Estimated by a model fitted to DFT

formula & functional & remark & result \\
\hline
Sr₂Si(001) [Pnma] on a LiCl(100) [Fm3̄m] substrate & ML-r2SCAN+rVV10 & - & ideal work of separation (W_sep) 0.4 J/m^2 \\
Nb₃Se₄(101̄0) [P6₃/m] on a Ta₃Al₂C(110) [P4₁32] substrate & ML-r2SCAN+rVV10 & - & ideal work of separation (W_sep) 2.36 J/m^2 \\
TiRu(110) [Pm3̄m] on a Cu₃Al(100) [Pmmn] substrate & ML-r2SCAN+rVV10 & - & ideal work of separation (W_sep) 4.04 J/m^2 \\
TaIr₃(111) [Pm3̄m] on a K₂MgH₄(001) [I4/mmm] substrate & ML-r2SCAN+rVV10 & this method failed a lab check: work of separation & ideal work of separation (W_sep) 0.72 J/m^2 \\
FeAl₃Si₂(001) [Pbcn] on a Pt₂Ge₃(100) [Pnma] substrate & ML-r2SCAN+rVV10 & - & ideal work of separation (W_sep) 3.37 J/m^2 \\
IrO₂(100) (rutile structure) covered by Ba(110) & ML-r2SCAN+rVV10 & this method has passed no lab check, and failed one on pairs that react & separation work 3.51 J/m^2 \\
Fd-3m TiW(110) [bcc (110)] on P213 FeSi(110) & ML-r2SCAN+rVV10 & this method failed a lab check: work of separation & ideal work of separation (W_sep) 4.82 J/m^2 \\
Nb(100) [Im3̄m] on a Cu(100) [Fm3̄m] substrate & ML-r2SCAN+rVV10 & - & ideal work of separation (W_sep) 3.25 J/m^2 \\
Pm-3m NbRh3(100) on Fm-3m RbI(100) & ML-r2SCAN+rVV10 & this method failed a lab check: work of separation & ideal work of separation (W_sep) 0.84 J/m^2 \\
Hf₃Al₃C₅(0001) [P6₃/mmc] on a WC(101̄1) [P6̄m2] substrate & ML-r2SCAN+rVV10 & - & ideal work of separation (W_sep) 3.12 J/m^2 \\
Pmmn Cu3Sn(001) on Fd-3m NdPt2(100) & ML-r2SCAN+rVV10 & - & ideal work of separation (W_sep) 2.57 J/m^2 \\
HfC(001) (rock salt structure) covered by TiAl(101) & ML-r2SCAN+rVV10 & this method has passed no lab check, and failed one on pairs that react & separation work 2.5 J/m^2 \\
NbIr₃(100) [Pm3̄m] on a BaTiO₃(100) [P4mm] substrate & ML-r2SCAN+rVV10 & this method failed a lab check: work of separation & ideal work of separation (W_sep) 3.65 J/m^2 \\
R-3m Bi(01-12) on F-43m ZnTe(111)B & ML-r2SCAN+rVV10 & this method failed a lab check: work of separation & ideal work of separation (W_sep) 0.43 J/m^2 \\
LaRu₂(100) [Fd3̄m] on an AlSb(100) [F4̄3m] substrate & ML-r2SCAN+rVV10 & this method failed a lab check: work of separation & ideal work of separation (W_sep) 2.56 J/m^2 \\
TiB₂(101̄2) [P6/mmm] on an Ag(110) [Fm3̄m] substrate & ML-r2SCAN+rVV10 & - & ideal work of separation (W_sep) 2.54 J/m^2 \\
TbHg(111) [Pm3̄m] on a NaI(110) [Fm3̄m] substrate & ML-r2SCAN+rVV10 & this method failed a lab check: work of separation & ideal work of separation (W_sep) 0.67 J/m^2 \\
Fm-3m Co2FeGa(100) on Pm-3m TbHg(110) & ML-r2SCAN+rVV10 & - & ideal work of separation (W_sep) 3.12 J/m^2 \\
ZrTe(112̄0) [P6̄m2] on a ZrPtGe(100) [Pnma] substrate & ML-r2SCAN+rVV10 & - & ideal work of separation (W_sep) 2.16 J/m^2 \\
ZrGe₂(010) [Cmcm] on a Hf₅Si₃(101̄0) [P6₃/mcm] substrate & ML-r2SCAN+rVV10 & - & ideal work of separation (W_sep) 4.21 J/m^2 \\
RbNdS₂(101̄4) [R3̄m] on an ErNiSb(110) [F4̄3m] substrate & ML-r2SCAN+rVV10 & - & ideal work of separation (W_sep) 0.77 J/m^2 \\
ScAs(100) [Fm3̄m] on a Ru₅Si₃(010) [Pbam] substrate & ML-r2SCAN+rVV10 & - & ideal work of separation (W_sep) 2.5 J/m^2 \\
PtTe₂(0001) [P3̄m1] on a NbN(101̄1) [P6̄m2] substrate & ML-r2SCAN+rVV10 & - & ideal work of separation (W_sep) 1.99 J/m^2 \\
Nb₃B₄(001) [Immm] on a ZnSb₂O₆(100) [P4₂/mnm] substrate & ML-r2SCAN+rVV10 & this method failed a lab check: work of separation & ideal work of separation (W_sep) 3.81 J/m^2 \\
PaIr₃(111) [Pm3̄m] on a BaSnO₃(100) [Pm3̄m] substrate & ML-r2SCAN+rVV10 & this method failed a lab check: work of separation & ideal work of separation (W_sep) 2.63 J/m^2 \\
MoB(001) [I4₁/amd] on a ZnCl₂(010) [Pna2₁] substrate & ML-r2SCAN+rVV10 & this method failed a lab check: work of separation & ideal work of separation (W_sep) 0.88 J/m^2 \\
DyH₂(111) [Fm3̄m] on an Os(101̄1) [P6₃/mmc] substrate & ML-r2SCAN+rVV10 & - & ideal work of separation (W_sep) 3.46 J/m^2 \\
TaIr₃(100) [Pm3̄m] on a LaCu₂(101̄1) [P6/mmm] substrate & ML-r2SCAN+rVV10 & - & ideal work of separation (W_sep) 3.79 J/m^2 \\
YCu₅(0001) [P6/mmm] on a NiSi(001) [Pnma] substrate & ML-r2SCAN+rVV10 & - & ideal work of separation (W_sep) 3.23 J/m^2 \\
Pa(101) [I4/mmm] on a Cu₂ZnGeS₄(103) [I4̄2m] substrate & ML-r2SCAN+rVV10 & this method failed a lab check: work of separation & ideal work of separation (W_sep) 3.61 J/m^2 \\
MoN(0001) (δ-MoN structure) covered by Au(001) & ML-r2SCAN+rVV10 & this method has passed no lab check, and failed one on pairs that react & separation work 1.92 J/m^2 \\
Li₂CO₃(001) (zabuyelite structure) covered by V(110) & ML-r2SCAN+rVV10 & this method failed a lab check: a work of adhesion's change between two substrates & separation work 1.18 J/m^2 \\